# Surrogate-model predictions for real and hypothetical materials (not calculations)

When Rb₃Ca₂F₇ in #139 is calculated with ML-r²SCAN, the m_e*[001] is 0.6 m0.

When CaPb₂SnCl₈ in #10 is calculated with ML-r²SCAN+rVV10, the m_e*[001] is 0.7 m0.

We ran ML-r²SCAN+rVV10 on C₆Au₁₄Ge₃N₂O₆ in #18 and found that its m_e*[001] is 1.3 m0.

When Y₃Mg₃AsW₃N₁₀ in #146 is calculated with ML-r²SCAN, the m_e*[001] is 1.2 m0.

We ran ML-r²SCAN on Ba₃RaAg₄Te₄F₄ in #1 and found that its m_e*[001] is 0.4 m0.

We ran ML-r²SCAN on Ba3Ra3Li2TaNbO12 in R-3c and found that its m_e*[001] is 1.5 m0.

When RaGa₂Se₄ in #97 is calculated with ML-r²SCAN+rVV10, the m_e*[001] is 0.27 m0.

When As₂O₃F₄ in #54 is calculated with ML-r²SCAN+rVV10, the m_e*[001] is 0.7 m0.

When Al₄GeO₈ in #4 is calculated with ML-r²SCAN, the m_e*[001] is 0.5 m0.

We ran ML-r²SCAN on KBeAs in #187 and found that its m_e*[001] is 1.1 m0.

We ran ML-r²SCAN on LaCu₂AlSe₄ in #152 and found that its m_e*[001] is 1.2 m0.

When Sr₄C₂AtBr in #166 is calculated with ML-r²SCAN+rVV10, the m_e*[001] is 0.8 m0.

We ran ML-r²SCAN on Sc₃Mn₃Al₂BO₁₂ in #164 and found that its m_e*[001] is 1.8 m0.

When RbTl₂Ga₃F₁₂ in #166 is calculated with ML-r²SCAN, the m_e*[001] is 1.5 m0.

We ran ML-r²SCAN on SrMg₅P₄ in #164 and found that its m_e*[001] is 0.9 m0.

We ran ML-r²SCAN+rVV10 on TiP₂O₆Br₂ in #164 and found that its m_e*[001] is 12 m0.

We ran ML-r²SCAN+U on CdTiO₃ in #148 and found that its m_e*[001] is 4 m0.

We ran ML-r²SCAN on Sr₂NiH₄ in #194 and found that its m_e*[001] is 0.8 m0.

When LiRaAlF₆ in #147 is calculated with ML-r²SCAN, the m_e*[001] is 0.5 m0.

We ran ML-r²SCAN+U on Ba2Sr3ZrCrO9 in I4/mcm and found that its m_e*[001] is 1.8 m0.

When Sr₃CoSbO₇ in #107 is calculated with ML-r²SCAN+U, the m_e*[001] is 10 m0.

When CaCuCrSe₃ in #11 is calculated with ML-r²SCAN, the m_e*[001] is 4 m0.

We ran ML-r²SCAN on Ac₃(TeO₆)(ScO₃) in #173 and found that its m_e*[001] is 0.6 m0.

We ran ML-r²SCAN+rVV10 on Na₃Ba₃GaAs₄ in #186 and found that its m_e*[001] is 0.3 m0.